# Approximate values from a learned model for known or invented materials

PdP₂ (Pnnm) / ML-r2SCAN / intensity reflection coefficient at 633 nm: 50.3 %
YCuGe₂ (P2₁/m) / ML-r2SCAN / intensity reflection coefficient at 633 nm: 57.3 %